Estimates, from a fitted model

# ML-estimated thermal conductivity [W/(m K)]; ML-estimated average atomic volume [Å³]; ML-estimated heat of formation [eV/atom]; ML-estimated tensile modulus [GPa]
Be0.4Cd2.6As2: 1.8 23 -0.16 58
Ag2BaHfSe4 (I222): 0.49 27 -1.15 34.7
HPrSe: 3.1 18.9 -1.62 122
ordered TlInTe0.5S1.5: 0.57 27 -0.55 36.6
BaNa2O2: 3.5 17.1 -2.07 87
In2MgTe4: 1.4 34 -0.59 33.8
As12DyFe4: 2.8 16.7 -0.37 202
Br3OV (C2/m): 0.9 27 -1.22 15.6
MgO4SiSr: 2.3 13.0 -3.34 136
H3O2Y: 4.0 9.4 -1.82 94
S7Si2Y2 (Fd-3m): 1.5 22 -1.53 73
Hg4RuS6: 0.78 23 -0.28 49.1
Ta0.4Ti0.6C0.994: 38 10.6 -0.94 517
Cu5H22N2O22P6: 1.5 9.3 -1.30 47.4
KSe2Tb: 2.7 29 -2.00 60
Ca3Si2Zn: 2.3 25 -0.51 84